Note: every value here is a machine-learned estimate of the named method's result; none was calculated or measured. Some random noise has been added.

Estimated binding energy (energy released when two neutral defects form a neutral pair) for Sb on the P sublattice as a nearest neighbour of an empty P lattice site in GaP (ML-predicted HSE06): 0.68 eV.
When C occupying one Ge site as a nearest neighbour of Fe at a site normally held by Ge in rutile GeO2 is treated with ML-predicted HSE06, the neutral-pair binding energy (positive when the pair is more stable than its separate neutral parts) is about 1.2 eV.
For an extra F atom between lattice sites and Ru on the In sublattice in adjacent positions in the zinc-blende InP lattice (remark: all defects neutral), the ML-predicted HSE06 pairwise binding energy is about 1.1 eV.
The ML-predicted HSE06 pairing energy (isolated neutral defects minus neutral pair, positive if bound) for bixbyite Y2O3 containing C substituting for O and the Bi-on-O substitution as nearest neighbours is 2.8 eV.
Based on ML-predicted HSE06, the binding energy (neutral pair relative to its separate neutral parts, positive if bound) for the nearest-neighbour pair of B on the Ce sublattice and the Pd interstitial in fluorite CeO2 is estimated at 3.5 eV.
With exchange and correlation described by ML-predicted HSE06, the binding energy (energy released when two neutral defects form a neutral pair) for a defect pair in bixbyite In2O3 with a single Zr interstitial next to one S atom in place of a host O atom is -0.4 eV.
Applied to the Li interstitial next to Bi at a site normally held by O in bixbyite In2O3, ML-predicted HSE06 gives the binding energy (neutral pair relative to its separate neutral parts, positive if bound) as 0.61 eV.
